Compound, Symmetry, System, Theory, Remark, Result
AuGa2/GaSb(110) Schottky contact, -, -, ML-DFT (r2SCAN), -, interface energy per unit area 0.60 J m⁻²
Hf15Nb2Ir3, #19, (101) facet, ML-DFT (r2SCAN), -, γ_surf 2.08 J m⁻²
InxGa1−xAs (x = 0.375)/In0.25Al0.75As0.625Sb0.375 heterojunction on InP(001), -, -, ML-HSE06 + SOC, this method failed a lab check, CBO (In0.25Al0.75As0.625Sb0.375 − In0.375Ga0.625As) 0.96 eV
TiNi9Ir2O15, P4/mmm, -, ML-r2SCAN+U, -, enthalpy of formation -1.32 eV/atom
SrAu2ZnAl, #119, -, ML-r2SCAN+rVV10, -, rigidity modulus 19.5 GPa
GaAs1−xSbx (x = 0.375)/AlAs1−xSbx (x = 0.4375) heterojunction on GaSb(001), -, -, ML-HSE06 + SOC, this method failed a lab check, CBO (AlAs0.5625Sb0.4375 − GaAs0.625Sb0.375) 0.63 eV
CaZrScTi4Bi4, #1, -, ML-DFT (r2SCAN), -, enthalpy of formation -0.48 eV/atom
PbTiO3/BaTi0.25Ge0.75O3 on LSAT(001), -, -, an ML model of a dielectric-dependent hybrid + SOC, this method failed a lab check, VBO (PbTiO3 − BaTi0.25Ge0.75O3) 1.28 eV
a-Se84Ga12In4, -, -, ML-r2SCAN with HSE06's shift, a learned potential made the glass; this method failed a lab check, estimated Tauc gap 1.31 eV
"amorphous Al2O3 with a largely disordered Ba3Nb metal gate, interfacial oxygen 7 nm⁻²", -, -, ML-DFT (r2SCAN), a learned potential made the glass; this method failed a lab check, eWF 2.98 eV
Ti8FeRh3, #123, -, ML-DFT (r2SCAN), -, K0 166 GPa
HgxCd1−xSe (x = 0.125)/In0.4375Al0.5625As0.6875Sb0.3125 heterojunction on In0.125Al0.875Sb(001), -, -, ML-HSE06 + SOC, this method failed a lab check, VBO (Hg0.125Cd0.875Se − In0.4375Al0.5625As0.6875Sb0.3125) -0.80 eV
Ba8Y6CoNi2Au3, #11, -, ML-DFT (r2SCAN), -, enthalpy of formation -0.25 eV/atom
graphite–single-layer phosphorene interface, -, -, ML-r2SCAN+rVV10 with HSE06 band edges, this method failed a lab check, n-type Schottky barrier 0.74 eV
Ba2LaYGa2O8, #4, (100) facet, ML-DFT (r2SCAN), -, γ_surf 1.04 J m⁻²
Hf2Ga on ZnS(001), -, -, ML-r2SCAN with HSE06 band edges, this method failed a lab check, n-type Schottky barrier 1.02 eV
CuGaSeS, #9, "V_S^{×} defect, S-rich", ML-r2SCAN+rVV10, -, formation enthalpy 2.94 eV
Zr2IrSn, P21/m, -, ML-DFT (r2SCAN), -, rigidity modulus 50 GPa
Zn(0001)/HfSi(111) (FeB type), -, -, ML-r2SCAN+rVV10, this method failed a lab check, separation work 1.94 J m⁻²
NiSi2(110)–single-layer InSe interface, -, -, ML-r2SCAN+rVV10 with HSE06 band edges, this method failed a lab check, n-type Schottky barrier 0.52 eV
amorphous As30W15Se55, -, -, ML-r2SCAN+rVV10, a learned potential made the glass, Young's modulus E 22.6 GPa
GaN with an amorphous InBN2 overlayer, -, -, ML-r2SCAN with hybrid band edges, a learned potential made the glass; this method failed a lab check, CBO (InBN2 − GaN) -0.26 eV
ZnTi6N4, R-3m, (11-20) surface, ML-DFT (r2SCAN), -, electron work function 3.23 eV
InAlN2, #33, Mn_In defect, ML-r2SCAN with HSE06 band edges, further charges may be stable, acceptor level (-1/0) above Ev 2.04 eV
CaLaAsSe, #160, V_As defect, ML-r2SCAN+rVV10 with HSE06 band edges, further charges may be stable, donor level (0/+1) above Ev 1.28 eV
CsScH2As2O8, #2, -, ML-r2SCAN+rVV10, -, rigidity modulus 23.9 GPa
ZnFeO(TaO4), #19, -, ML-r2SCAN+U, -, hole eff. mass 7.5 mₑ
AgLuO2, #33, -, ML-hybrid DFT (HSE06), -, optical permittivity ε_opt 4.03
Co2NiAl, #123, (103) facet, ML-DFT (r2SCAN), -, γ_surf 2.41 J m⁻²
Li3LaN2, Ia-3, -, ML-hybrid DFT (HSE06), -, estimated Eg 2.53 eV
RbPO2F2, P21, -, "ML-HSE06, on the structure from r2SCAN0", -, optical dielectric constant ε∞ calculated with HSE06 1.97
SrPtBi3, Pmn21, -, ML-r2SCAN+rVV10, -, enthalpy of formation -0.50 eV/atom